Estimates, from a fitted model

# ML-estimated band gap [electron-volts]; ML-estimated compression modulus [GPa]
Ba1 Cr3 Mg2 O12: 2.29, 53
Sn0.89Ge0.11S (Pnma): 1.19, 34.4
CsPb2F3.78Br1.22: 4.46, 24.7
B9 Hg1 Rb2 S9: 2.74, 20.5
Na2As3S2O7: 3.89, 24.8
S15 Sn4 V8: 0.42, 77
Mo1 Rh2 S6: 1.25, 105
SnZr0.57Ti0.43Se3: 0.78, 32.1
ZnCd0.5Hg0.5S2: 2.20, 66
Ge0.98Sn0.02O2: 4.62, 109
Cd1 Dy1 K1 Te3: 1.77, 22.4
Sr2.71La0.29Sn0.93Bi2.07Se8: 0.78, 41.9
Eu0.25Ca0.75AgSb: 0.50, 52
Ag2 S4 Zn3: 2.45, 63
GdFe0.98Cu0.02O3: 2.19, 184
GdSb2Br0.99Cl0.01O4: 2.19, 71
Bi1 Gd1 S3: 1.06, 60
PbCS0.03O2.97: 4.20, 57
Tl2Ge0.55Si0.45S3: 2.21, 21.5
Ba0.75Sr0.25Y2NiO5: 2.37, 133
Sr0.25Ca0.75MoO3: 0.79, 163
Yb2W2S2O13: 3.18, 61
Li4 O14 Si2 Te2 Zr1: 4.80, 99
Br14 K1 Pb2 Sc3: 3.33, 15.2